Estimated by a model fitted to DFT

| Formula | Symmetry | System | Method | Remark | Result |
|---|---|---|---|---|---|
| α-Al2O3 | R-3c | Zn_Al substitutional defect as a nearest neighbour of a single F interstitial | surrogate HSE06 | - | neutral complex dissociation energy 0.74 eV |
| bixbyite Sc2O3 | - | Sb_Sc-Se_O complex | ML-HSE06 | - | fixed-charge binding energy (q = +4) -0.84 eV |
| fluorite CeO2 | - | Fe at an interstitial site immediately neighbouring substitutional As on the O site | ML-predicted HSE06 | shallow levels aren't counted | ε(+3/+2) above the valence band maximum 1.74 eV |
| wurtzite AlN | - | substitutional As on the N site adjacent to Ba substituting for Al | surrogate HSE06 | - | neutral-state association energy 0.9 eV |